Predictions of a model fitted to DFT for known or invented materials

Within ML-DFT-r2SCAN, V₃BiLa₂O₁₂ (space group P1̄) is found to have a static dielectric constant of 23.0.